# Learned estimates of DFT results for known or invented materials (not simulated directly)

formula & method & electron barrier [eV] \\
\hline
Os(0001)/NaTaO3(001) stack & ML-r²SCAN+rVV10 with HSE06 band edges & 0.59 \\